Estimated by a model fitted to DFT

formula  space group  system  method  result
Cu2O  -  La interstitial, q = +3, cuprite  estimated r2SCAN  migration energy 0.96 eV
ZnO  P63mc  vacancy-mediated germanium diffusion, wurtzite, on Zn's site, paired with a vacancy of Zn, charge -2  ML-predicted r2SCAN  migration energy 1.37 eV
GaAs  -  O(i) in charge state -2, zinc-blende  ML-estimated r2SCAN  energy barrier for diffusion (excluding formation) 1.74 eV
CaF2  Fm-3m  Cl_F-V_F pair carrying total charge +1, fluorite-type  ML-estimated r2SCAN  migration barrier 1.7 eV
HfO2  P21/c  tellurium hopping via vacancies, monoclinic, on O's site, paired with a vacancy of O, charge 0  estimated r2SCAN  activation energy for migration 3.31 eV
BAs  -  mobile interstitial Ta with charge +1, zinc-blende  ML-r2SCAN  long-range migration barrier 2.57 eV
silicon  -  Bi substituting Si and migrating via a Si vacancy [0]  estimated r2SCAN  migration energy 1.94 eV
tetragonal ZrO2  -  interstitial Au carrying total charge +3  ML-r2SCAN  migration barrier 2.27 eV
quartz-type GeO2  -  diffusing B interstitials carrying total charge -1  estimated HSE06  migration energy 2.25 eV
BeO  -  Fe in interstitial configuration with charge +1, wurtzite  ML-estimated r2SCAN  hopping barrier for long-range diffusion 0.85 eV
LiTaO3  -  interstitial N atoms with charge -1, rhombohedral  ML-HSE06  diffusion barrier 1.09 eV
rutile TiO2  -  interstitial F atom carrying total charge +1  estimated r2SCAN  kinetic barrier to long-range diffusion 1.55 eV
SiC  F-43m  Hf migration by the interstitial mechanism, 3C, charge +2  estimated r2SCAN  energy barrier for diffusion (excluding formation) 1.93 eV
ZnTe  -  W_Zn-V_Zn pair, q = -3, zinc-blende  ML-estimated r2SCAN  rate-limiting migration barrier 1.6 eV
Si2N2O  Cmc21  vanadium migration by the interstitial mechanism, orthorhombic, charge +1  ML-estimated DFT-r2SCAN  migration barrier 0.52 eV
AlAs  F-43m  vanadium migration by the interstitial mechanism, zinc-blende, charge +2  ML-predicted HSE  migration barrier 1.66 eV
zircon-type ZrSiO4  #141  interstitial vanadium diffusion, doubly positive  ML-estimated HSE06 hybrid DFT  migration barrier 0.9 eV
TiC  Fm-3m  In hopping via vacancies, rock-salt, on Ti's site, paired with a vacancy of Ti  ML-estimated r2SCAN  hopping barrier for long-range diffusion 5.26 eV
HfSiO4  I41/amd  Ru(i)(+4), zircon-type  ML-estimated r2SCAN  kinetic barrier to long-range diffusion 1.67 eV
GaSb  F-43m  migration of interstitial B, zinc-blende, charge +3  ML-predicted r2SCAN  migration barrier 0.85 eV
zinc-blende CdTe  -  Zr interstitial with charge 0  ML-predicted HSE06  long-range migration barrier 1.13 eV
TaN  -  substitutional B on the Ta sublattice diffusing with a Ta vacancy, WC-type  ML-r2SCAN  migration barrier 3.16 eV
C  Fd-3m  Se migration by the interstitial mechanism, diamond-cubic, charge 0  ML-r2SCAN  activation energy for migration 5.12 eV
rock-salt MgO  -  Te on O moving with a neighbouring V_O, q = 0  ML-estimated HSE06  long-range migration barrier 5.02 eV